ML estimates for real and hypothetical materials.

According to ML-r²SCAN with HSE06 band edges, a H interstitial defect in KNb8Bi7O31 (P-1, #2) (remark: further charges may be stable) has a trap level Et − Ev (+1/0) of 3.33 eV.
According to ML-r²SCAN+rVV10, a tetragonal Na2HgO2(110)/spinel MgIn2S4(100) junction (remark: this method failed a lab check) has an interface separation energy of 0.62 J/m².